1. rubidium molybdenum chloride RbMoCl6 in Cm: ML-r²SCAN+U+rVV10 shifted to the HSE06 gap photon energy hν at the 1 per micron onset of direct absorption 1.66 eV
2. Ag2GeTe2O in Cmc2_1: ML-r²SCAN+rVV10 and r²SCAN magnitude of the hydrostatic piezoelectric coefficient d_h 7.40 pC/N
3. CdIn2S4 in P1: ML-r2SCAN meta-GGA zero-point energy 35.0 meV per atom
4. potassium oxide (111)/manganese phosphorus trisulfide (001): ML-r²SCAN+rVV10 with HSE06 band edges conduction band lineup (K2O measured from MnPS3) 1.83 eV
5. Na2MoBr17N in Pc: ML-r²SCAN+rVV10 shifted to the HSE06 gap ideal solar cell efficiency for a 0.5 μm thick absorber with direct absorption only 27.8 %
6. manganese iron silicide MnFeSi12 in Amm2, (010) facet: ML-r2SCAN meta-GGA direction-averaged surface stress (tensile positive) 0.79 N/m
7. aluminum chromium oxide Al2CrO5 in C2/c: ML-HSE06 hybrid DFT reflectance R (hν < E_g) 0.131
8. lithium zinc oxide Li2Zn3O4 in C2/m: ML-r2SCAN meta-GGA total magnetic moment per atom 0.000 μB/atom